Surrogate-model predictions

{"formula": "TiAl₃ (101) [I4/mmm]/Pd₂Ge (101̄0) [P6̄2m]", "xc": "ML-estimated r2SCAN+rVV10", "interfacial work of separation [J/m^2]": 3.54}
{"formula": "C2/c Nb2O5(001) on P212121 Ag2GeO3(011)", "xc": "ML-estimated r2SCAN+rVV10", "interfacial work of separation [J/m^2]": 0.93}
{"formula": "P-4m2 AlGaAs2(100) [zincblende (110)] on Pnma P2O5(100)", "xc": "ML-estimated r2SCAN+rVV10", "interfacial work of separation [J/m^2]": 0.35}
{"formula": "InAs (100) [F4̄3m]/LiF (100) [Fm3̄m]", "xc": "ML-estimated r2SCAN+rVV10", "interfacial work of separation [J/m^2]": 0.26}
{"formula": "ZnSe (111)B [F4̄3m]/PbTi₃O₇ (001) [P2₁/m]", "xc": "ML-estimated r2SCAN+rVV10", "interfacial work of separation [J/m^2]": 0.97}
{"formula": "Pmmn Ag3Sn(001) on Cmcm CsCuO(110)", "xc": "ML-estimated r2SCAN+rVV10", "remark": "this method failed a lab check: work of separation", "interfacial work of separation [J/m^2]": 0.48}
{"formula": "TiW (110) [Fd3̄m] [bcc (110)]/In (001) [I4/mmm]", "xc": "ML-estimated r2SCAN+rVV10", "interfacial work of separation [J/m^2]": 2.69}
{"formula": "PrMg₂ (111) [Fd3̄m]/AlB₂ (101̄2) [P6/mmm]", "xc": "ML-estimated r2SCAN+rVV10", "interfacial work of separation [J/m^2]": 2.99}
{"formula": "RuO₂ (100) [P4₂/mnm]/TaRuSb (110) [F4̄3m]", "xc": "ML-estimated r2SCAN+rVV10", "remark": "this method failed a lab check: work of separation", "interfacial work of separation [J/m^2]": 3.41}
{"formula": "Pnma SrZnO2(100) on I41/amd TiO2(101)", "xc": "ML-estimated r2SCAN+rVV10", "interfacial work of separation [J/m^2]": 0.76}
{"formula": "BaSi₂O₅ (100) [Pnma]/BaF₂ (111) [Fm3̄m]", "xc": "ML-estimated r2SCAN+rVV10", "interfacial work of separation [J/m^2]": 0.35}
{"formula": "RuAl (110) [Pm3̄m]/YPd₃ (110) [Pm3̄m]", "xc": "ML-estimated r2SCAN+rVV10", "interfacial work of separation [J/m^2]": 3.87}